Estimates for ideal, clean interfaces

We ran ML-r2SCAN+rVV10 on a film of Ti2O(01-11) on Mg2GeO4(110) (remark: this method failed a lab check: work of separation) and found that its ideal work of separation (W_sep) is 2.6 J/m2.
When Fd-3m LaMg2(100) on C2/m Ni3Sn4(001) is calculated with ML-r2SCAN+rVV10, the ideal work of separation (W_sep) is 2.1 J/m2.
We ran ML-r2SCAN+rVV10 on a film of Tl(0001) on InGaAs2(001) [zincblende (100)] (remark: this method failed a lab check: work of separation) and found that its ideal work of separation (W_sep) is 0.7 J/m2.
When a film of InGaN2(100) [wurtzite (11-20)] on ZnGeP2(101) is calculated with ML-r2SCAN+rVV10, the ideal work of separation (W_sep) is 1.6 J/m2.
When a film of MoB2(01-12) on WTe2(001) is calculated with ML-r2SCAN+rVV10, the ideal work of separation (W_sep) is 1.2 J/m2.
When R-3m Y2C(0001) on Pm-3m VIr3(111) is calculated with ML-r2SCAN+rVV10, the ideal work of separation (W_sep) is 3.9 J/m2.
When a film of WC(10-10) on BiCuS2(001) is calculated with ML-r2SCAN+rVV10 (remark: this method failed a lab check: work of separation), the ideal work of separation (W_sep) is 1.3 J/m2.
When a film of Sn(100) on AgCl(110) is calculated with ML-r2SCAN+rVV10 (remark: this method failed a lab check: work of separation), the ideal work of separation (W_sep) is 0.8 J/m2.
When P63/mmc La(0001) on P21/c Ba3P14(010) is calculated with ML-r2SCAN+rVV10 (remark: this method failed a lab check: work of separation), the ideal work of separation (W_sep) is 2 J/m2.
We ran ML-r2SCAN+rVV10 on a film of MoC(10-10) on InP(111)B (remark: this method failed a lab check: work of separation) and found that its ideal work of separation (W_sep) is 2.1 J/m2.
When Fm-3m KI(100) on R-3c AlF3(01-12) is calculated with ML-r2SCAN+rVV10, the ideal work of separation (W_sep) is 0.4 J/m2.
We ran ML-r2SCAN+rVV10 on Pnnm OsP2(101) on Fm-3m SrS(100) and found that its ideal work of separation (W_sep) is 0.8 J/m2.